Machine-learning estimates, not calculations

According to ML-r²SCAN+rVV10, Fm-3m Ir(110) on Im-3m Mo(110) has a work of separation of 6 J m⁻².

According to ML-r²SCAN+rVV10, TiAl(101) on MgF2(110) (rutile structure) (remark: this method failed a lab check: a work of adhesion's change between two substrates) has a work of separation of 0.7 J m⁻².

At the ML-r²SCAN+rVV10 level, Nb(110) on top of YB6(111) (remark: this method has passed no lab check, and failed one on pairs that react) shows a work of separation of 3.8 J m⁻².

At the ML-r²SCAN+rVV10 level, Fm-3m Ni(111) on Pm-3m YbPd(111) shows a work of separation of 3.2 J m⁻².

According to ML-r²SCAN+rVV10, P-6m2 ZrTe(10-10) on P-3m1 CaMg2As2(0001) (remark: this method failed a lab check: work of separation) has a work of separation of 0.5 J m⁻².

According to ML-r²SCAN+rVV10, CaTiO3(001) with a SrHg(110) overlayer (remark: this method failed a lab check: work of separation) has a work of separation of 1.4 J m⁻².

According to ML-r²SCAN+rVV10, Pm-3m Sc3InN(110) on P4/nmm AgLaOS(001) (remark: this method failed a lab check: work of separation) has a work of separation of 2.7 J m⁻².

At the ML-r²SCAN+rVV10 level, hexagonal Co(0001) with a ZrIr3(111) overlayer shows a work of separation of 4.4 J m⁻².

At the ML-r²SCAN+rVV10 level, Ir(100) with a LuMg(110) overlayer shows a work of separation of 5.4 J m⁻².

According to ML-r²SCAN+rVV10, HfW2(110) with a β-Co(110) overlayer has a work of separation of 5.1 J m⁻².

At the ML-r²SCAN+rVV10 level, NaTmS2(0001) with a MoSi2(110) overlayer (remark: this method failed a lab check: work of separation) shows a work of separation of 0.4 J m⁻².

According to ML-r²SCAN+rVV10, SrCl2(110) with a Si(111) overlayer has a work of separation of 0.7 J m⁻².

At the ML-r²SCAN+rVV10 level, NaYS2(0001) with a ThTe(100) overlayer (remark: this method failed a lab check: work of separation) shows a work of separation of 0.7 J m⁻².

According to ML-r²SCAN+rVV10, Im-3m Ta(110) on P63mc ZnO(11-20) (remark: this method failed a lab check: work of separation) has a work of separation of 3 J m⁻².

At the ML-r²SCAN+rVV10 level, β-Co(111) with a BaPd(010) overlayer shows a work of separation of 1.7 J m⁻².

According to ML-r²SCAN+rVV10, R-3m TlBiTe2(0001) on P-3m1 CaMg2Bi2(0001) has a work of separation of 0.6 J m⁻².

At the ML-r²SCAN+rVV10 level, Lu2WO6(101) with a cubic HfO2(110) overlayer shows a work of separation of 2.5 J m⁻².

At the ML-r²SCAN+rVV10 level, AgMg(110) on top of MgF2(101) (remark: this method failed a lab check: a work of adhesion's change between two substrates) shows a work of separation of 0.8 J m⁻².

According to ML-r²SCAN+rVV10, I4/mmm Pt2Si(100) on Pm-3m ErMg(100) has a work of separation of 3.8 J m⁻².

According to ML-r²SCAN+rVV10, AgScSe2(0001) with a K(111) overlayer (remark: this method failed a lab check: work of separation) has a work of separation of 1.2 J m⁻².

According to ML-r²SCAN+rVV10, RbHoSe2(10-11) with a SiO2(100) (P41212) overlayer has a work of separation of 1.6 J m⁻².

According to ML-r²SCAN+rVV10, V3Si(100) with a TiRe(100) overlayer has a work of separation of 5.8 J m⁻².

At the ML-r²SCAN+rVV10 level, Ce(001) on top of Pd-terminated PdCoO2(0001) (remark: this method has passed no lab check, and failed one on pairs that react) shows a work of separation of 4.9 J m⁻².

According to ML-r²SCAN+rVV10, CuTe(001) with an Ir(111) overlayer has a work of separation of 1.5 J m⁻².